Rough figures, taken from calculations and perturbed at random.

Based on approximate r2SCAN (Ansatz, on VASP's structure), the electron barrier height shift for a-Ti$_{0.50}$Si$_{0.50}$/Si (contact sample 15, dopant: As_Si, plane 3, site 4, NN: 4 Si) is estimated at -0.5 eV.
The approximate r2SCAN (Ansatz, on VASP's structure) value of the electron barrier height shift for the phosphorus dopant replacing silicon at film site 1, next to 1 Ni and 3 Si atoms, in sample 3 of an amorphous Ni$_{0.50}$Si$_{0.50}$ contact to silicon is about 0.03 eV.
If you need the electron barrier height shift for Al for Si in plane 2 (site 4, with 1 Ti and 4 Si as neighbours) at a contact of amorphous Ti0.50Si0.50 on Si, sample 4, approximate r2SCAN (VASP, relaxed, force limit: 0.01) gives 0.1 eV.
Next is sample 4 of the S-doped amorphous Ti$_{0.50}$(Si,Ge)0.50 contact on Si$_{0.5}$Ge$_{0.5}$ (dopant replacing Si at film site 2, next to 5 Ti and 2 Si), where approximate r2SCAN (VASP, relaxed) puts the electron barrier height shift at about 0.1 eV.
Note that the approximate HSE06 + spin-orbit coupling electron barrier height shift for wide sample 1 of the Si/amorphous Ti$_{0.50}$Si$_{0.50}$ interface with As in place of Si at site 7 of layer 2 (surrounded by 2 Ti and 4 Si) is about -0.1 eV.
Q: What is the approximate HSE06 + spin-orbit coupling electron barrier height shift for In in a void of the film (site 1, with 4 Ti and 5 Si as neighbours) at a contact of amorphous Ti0.50Si0.50 on Si, sample 23? A: about -0.33 eV.
As for P substituting for Si in atomic layer 2 (site 4, coordinated by 1 Ni, 2 Ge and 2 Si) in sample 4 of an amorphous Ni$_{0.50}$(Si,Ge)0.50 contact on Si$_{0.5}$Ge$_{0.5}$, the electron barrier height shift with approximate r2SCAN (Ansatz, unrelaxed) comes out at -0.4 eV.
Question: For a-Co$_{0.50}$Si$_{0.50}$/Si (contact sample 2, dopant: P_Si, plane 3, site 1, NN: 4 Si), what is the electron barrier height shift in approximate HSE06 + spin-orbit coupling? Answer: -0.95 eV.
Within the approximate HSE06 + spin-orbit coupling approximation, the electron barrier height shift for the Ga-doped a-Ti$_{0.33}$(Si,Ge)0.67/Si$_{0.5}$Ge$_{0.5}$ contact (sample 4, dopant on Ge site 4 in plane 3, next to 1 Ti, 1 Ge and 3 Si) takes the value about 0.36 eV.
Within approximate r2SCAN (Ansatz, on VASP's structure), the electron barrier height shift for P for Si in the film (site 23, with 7 Ti and 2 Si as neighbours) at a contact of amorphous Ti0.50Si0.50 on Si, wide sample 7 comes to -0.12 eV.
For B for Si in plane 3 (site 1, with 1 Ge and 3 Si as neighbours) at a contact of amorphous Ti0.50(Si,Ge)0.50 on Si0.5Ge0.5, sample 13, the electron barrier height shift expected from approximate HSE06 + spin-orbit coupling is 0.2 eV.
The value we adopt for the approximate r2SCAN (VASP, unrelaxed) electron barrier height shift of the As dopant occupying Si site 2 in plane 1 of an amorphous Mo$_{0.33}$Si$_{0.67}$ contact to Si (2 Mo and 3 Si nearest neighbors, sample 1) is -0.08 eV.
System: the tin impurity occupying silicon site 6 in plane 4, surrounded by 4 Si, at an amorphous Ti$_{0.50}$Si$_{0.50}$ contact on silicon (wide sample 6); functional: approximate r2SCAN (VASP, relaxed); electron barrier height shift: about 0.06 eV.
